Estimates, from a fitted model

For each compound: ML-estimated fundamental gap [electronvolts]; ML-estimated enthalpy of formation from the elements [eV per atom]; ML-estimated melting point T_m [kelvin]; ML-estimated thermal conductivity [W m⁻¹ K⁻¹]; ML-estimated low-frequency dielectric constant
SrMn2O4.75S0.25 | 2.07 -2.40 1684 1.95 13.9
ZrTe0.09S1.91 | 1.44 -1.73 1620 4.85 32.5
ZnInAlS4 | 3.46 -1.06 1431 2.57 8.9
EuBe2HO4 | 3.72 -2.82 1585 6.9 11.0
RbGaS3 | 2.81 -1.00 871 1.14 7.8
HoVS4 | 1.51 -1.41 1489 2.29 12.3
LiInTe1.25Se0.75 | 2.01 -0.80 1001 2.34 9.4
Bi2LiO6Ta | 3.15 -2.06 1399 1.37 82